Rough figures, taken from calculations and perturbed at random

At the approximate HSE06 level, Ge on Al's site next to a vacancy of Al in alpha-Al2O3 in R-3c (remark: Ge_Al–v_Al can rearrange into a lower defect) shows a (2-/1-) thermodynamic transition level below the conduction band edge of 6.54 eV.
At the approximate HSE06 level, Cl at the O position next to C at the O position (ClO–CO) in beta-Ga2O3 in C2/m (remark: C_O–Cl_O(+5) may not be converged; the host may rearrange around C_O–Cl_O(+5)) shows a (1+/5+) thermodynamic transition level below the conduction band edge of 1.75 eV.